Approximate values: calculated results with some random noise added.

This section concerns the interface of Ge on Si0.25Ge0.75(001) (remark: the alloy is an ordered stand-in), whose conduction band lineup (Ge measured from Si<sub>0.25</sub>Ge<sub>0.75</sub>) in approximate HSE06 is about 0.04 eV.
The table lists the approximate r2SCAN conduction band lineup (Si<sub>0.5</sub>Ge<sub>0.5</sub> measured from Si) for the heterojunction formed by Si<sub>0.5</sub>Ge<sub>0.5</sub> on (001)-oriented Si (remark: the alloy is an ordered stand-in) as about 0.02 eV.
At the approximate HSE06 level, the conduction band lineup (Al<sub>0.5</sub>Ga<sub>0.5</sub>As measured from GaAs) for the Al<sub>0.5</sub>Ga<sub>0.5</sub>As/GaAs(001) interface is 0.20 eV.
Applied to the AlN/GaN(0001) interface, approximate r2SCAN gives the conduction band lineup (AlN measured from GaN) as about 1.58 eV.
Note on the heterojunction formed by GaP on (001)-oriented Si: conduction band lineup (GaP measured from Si) with approximate r2SCAN is about 0.3 eV.
Checked the approximate r2SCAN conduction band lineup (Ge measured from Si) for the junction formed by a layer of Ge on (001)-oriented Si and got about 0.31 eV.
The predicted conduction band lineup (Ge measured from Si) for the junction formed by a layer of Ge on (001)-oriented Si, using approximate r2SCAN, is about 0.41 eV.
What does approximate r2SCAN give for the conduction band lineup (Al<sub>0.25</sub>Ga<sub>0.75</sub>N measured from GaN) of the Al<sub>0.25</sub>Ga<sub>0.75</sub>N/GaN(0001) interface? about 0.35 eV.
The approximate r2SCAN number for the conduction band lineup (Al<sub>0.25</sub>Ga<sub>0.75</sub>As measured from GaAs) of the interface of Al0.25Ga0.75As on GaAs(001) is 0.37 eV.
If approximate HSE06 is used for the interface of Si0.5Ge0.5 on Si(110) (remark: the alloy is an ordered stand-in), the resulting conduction band lineup (Si<sub>0.5</sub>Ge<sub>0.5</sub> measured from Si) is -0.1 eV.
We consider the AlAs/GaAs(001) interface, for which the approximate r2SCAN conduction band lineup (AlAs measured from GaAs) is 0.34 eV.
